Rough figures, taken from calculations and perturbed at random

4H-SiC, H–H complex (H_i–H_i) by approximate HSE06 hybrid DFT → binding energy (positive if they attract) (H_i(-1) + H_i(+1) → H_i–H_i(0)) 1.57 eV
wurtzite GaN (P63mc), In on Ga's site next to interstitial Li by approximate HSE06 hybrid DFT → binding energy (positive if they attract) (In_Ga(0) + Li_i(+1) → In_Ga–Li_i(+1)) -0.07 eV
MgO (Fm-3m, No. 225), Al–Ti complex (AlMg–TiMg) by approximate HSE06 hybrid DFT → binding energy (positive if they attract) (Fermi level at mid-gap) -0.32 eV
m-ZrO2, Al–La complex (AlZr–LaZr) by approximate HSE06 hybrid DFT → binding energy (positive if they attract) (Al_Zr(-1) + La_Zr(-1) → Al_Zr–La_Zr(-2)) 0.39 eV
sphalerite ZnTe, tellurium–zinc divacancy (VTe–VZn) by approximate HSE06 hybrid DFT (remark: v_Te can rearrange into a lower defect) → binding energy (positive if they attract) (between neutral defects) 2.55 eV
zinc-blende InP, C–vacancy complex (CP–VIn) by approximate HSE06 hybrid DFT (remark: C_P–v_In can rearrange into a lower defect; v_In can rearrange into a lower defect) → binding energy (positive if they attract) (C_P(-1) + v_In(-2) → C_P–v_In(-3)) 0.21 eV
tetragonal SrTiO3 (I4/mcm, No. 140), F–Mg complex (FO–MgTi) by approximate HSE06 hybrid DFT (remark: sensitive to the host's soft mode; the perfect host can distort, which the reference lacks) → binding energy (positive if they attract) (F_O(+1) + Mg_Ti(-2) → F_O–Mg_Ti(-1)) -0.11 eV
monoclinic HfO2, C–Ti complex (CO–TiHf) by approximate HSE06 hybrid DFT → binding energy (positive if they attract) (C_O(+4) + Ti_Hf(0) → C_O–Ti_Hf(+4)) 0.78 eV
HfZrO4 (Pc), Al on Hf's site next to La on Zr's site, an ordered alloy by approximate HSE06 hybrid DFT (remark: Al_Hf–La_Zr can rearrange into a lower defect) → binding energy (positive if they attract) (Al_Hf(-1) + La_Zr(-1) → Al_Hf–La_Zr(-2)) -0.21 eV
2H-WS2 (P63/mmc, No. 194), Nb–H complex (Nb_W–H_i) by approximate HSE06 hybrid DFT → binding energy (positive if they attract) (between neutral defects) 1.75 eV
zinc-blende GaP (F-43m), vacancy of Ga next to interstitial H by approximate HSE06 hybrid DFT (remark: v_Ga can rearrange into a lower defect) → binding energy (positive if they attract) (v_Ga(-3) + H_i(+1) → v_Ga–H_i(-2)) 3.22 eV
zinc-blende SiGe, Ga–Ga complex (GaSi–GaSi), ordered alloy phase by approximate HSE06 hybrid DFT → binding energy (positive if they attract) (Fermi level at the valence band's top) -0.28 eV
alpha-quartz SiO2, C–F complex (CSi–FO) by approximate HSE06 hybrid DFT (remark: the host may rearrange around F_O(0)) → binding energy (positive if they attract) (C_Si(0) + F_O(0) → C_Si–F_O(0)) 2.44 eV
sapphire (Al2O3), F–O complex (F_O–O_i) by approximate HSE06 hybrid DFT (remark: F_O–O_i(0) has rearranged away from the named sites) → binding energy (positive if they attract) (between neutral defects) 5.04 eV
hexagonal BN, H–H complex (H_i–H_i) by approximate HSE06 hybrid DFT → binding energy (positive if they attract) (H_i(-1) + H_i(+1) → H_i–H_i(0)) 2.88 eV
rutile SnO2 (P42/mnm, No. 136), Al–Nb complex (AlSn–NbSn) by approximate HSE06 hybrid DFT → binding energy (positive if they attract) (Al_Sn(0) + Nb_Sn(+1) → Al_Sn–Nb_Sn(+1)) 0.26 eV